Calculated results with some random noise added

formula & space group & case & theory & result \\
\hline
HfO2 & Pca21 & Ta on Hf's site next to interstitial H & approximate HSE & binding energy (positive if they attract) (Ta_Hf(0) + H_i(-1) → Ta_Hf–H_i(-1)) 0.36 eV \\
θ-Al$_{2}$O$_{3}$ & No. 12 & complex formed by silicon replacing aluminum and hafnium replacing aluminum (Si$_{\mathrm{Al}}$–Hf$_{\mathrm{Al}}$) & approximate HSE & transition level above valence band (0/-1) 5.99 eV \\